Neural-network predictions for real and hypothetical materials.

With ML-r²SCAN, we obtain for tetragonal Ba1 Pd6 Sn4 [P4mm, No. 99] a plasma energy of 3.85 eV.